Neural-network predictions for materials that may not exist (not first-principles results).

We ran ML-r2SCAN with HSE06's shift on amorphous Bi45As18Se25S12 (remark: a learned potential made the glass; this method failed a lab check) and found that its estimated Tauc optical gap is 0.94 eV.
We ran ML-r2SCAN with HSE06's shift on glassy SiTeSe (atomic ratio Si:Te:Se = 18:34:48) (remark: a learned potential made the glass; this method failed a lab check) and found that its estimated Tauc optical gap is 1.05 eV.
When amorphous Si44Al42Ba14 oxynitride with 6% N is calculated with ML-r2SCAN with HSE06's shift (remark: a learned potential made the glass; this method failed a lab check), the estimated Tauc optical gap is 5.92 eV.
We ran ML-r2SCAN with HSE06's shift on amorphous Zr85Ba15 oxide (remark: a learned potential made the glass; this method failed a lab check) and found that its estimated Tauc optical gap is 5.18 eV.
We ran ML-r2SCAN with HSE06's shift on amorphous Zr93Ti7 oxide (remark: a learned potential made the glass; this method failed a lab check) and found that its estimated Tauc optical gap is 4.66 eV.
When glassy Al–B–O–N (28.8 at.% Al, 13.5 at.% B, 46.2 at.% O and 11.5 at.% N) is calculated with ML-r2SCAN with HSE06's shift (remark: a learned potential made the glass; this method failed a lab check), the estimated Tauc optical gap is 5.48 eV.
We ran ML-r2SCAN with HSE06's shift on glassy Hf–Sr–O (32.7 at.% Hf, 1 at.% Sr and 66.3 at.% O) (remark: a learned potential made the glass; this method failed a lab check) and found that its estimated Tauc optical gap is 5.47 eV.
When glassy Al–Hf–O–N (31.1 at.% Al, 9.8 at.% Hf, 44.9 at.% O and 14.2 at.% N) is calculated with ML-r2SCAN with HSE06's shift (remark: a learned potential made the glass; this method failed a lab check), the estimated Tauc optical gap is 4.50 eV.